Machine-learning estimates (not first-principles results)

| compound | symmetry | case | theory | remark | result |
|---|---|---|---|---|---|
| BiCoSeO₆ | P3̄1c, no. 163 | (101̄0) slab, from the bulk band edges | ML-r2SCAN+U | - | ionisation energy 6.68 eV |
| TiRe₂O₆ | P3̄1m, no. 162 | - | ML-hybrid DFT (HSE06) | - | estimated band gap 0.87 eV |
| TiTeSe | P3̄m1, no. 164 | - | ML-r2SCAN+rVV10 | - | estimated band gap 0.00 eV |
| amorphous Ge5Se68S27 | - | - | ML-DFT (r2SCAN) | a learned potential made the glass | total dielectric constant (electronic + ionic) 6.78 |
| Zr₄Fe₃Co₃S₂ | P6₃/mmc, no. 194 | - | ML-DFT (PBEsol) | - | bulk resistivity at room temperature 137 μΩ·cm |
| CrIr₁₀Pt | P3, no. 143 | (0001) slab | ML-DFT (r2SCAN) | - | E_surf 2.24 J m⁻² |
| amorphous Si62Sc17Al11B10 oxynitride with 25% N | - | - | ML-r2SCAN+rVV10 | a learned potential made the glass | elastic modulus 106 GPa |
| Rb2BaU2O7 | I4/mmm | - | ML-r2SCAN+U | - | hole effective mass 25.6 m_0 |
| arsenic-antimony-tellurium glass (47 at.% As, 8 at.% Sb and 45 at.% Te) | - | - | ML-r2SCAN+rVV10 | a learned potential made the glass | elastic modulus 21.2 GPa |
| SiC₁₃.₂₈₆ glass (ρ = 2.513 g/cm³) | - | - | ML-r2SCAN+rVV10 | a learned potential made the glass | elastic modulus 317 GPa |
| Ti₃Te₂ | C2/m, no. 12 | - | ML-r2SCAN+rVV10 | - | enthalpy of formation -0.66 eV atom⁻¹ |
| BP(110)/Na interface | - | - | ML-DFT (r2SCAN) | - | areal energy density of the interface 0.85 J m⁻² |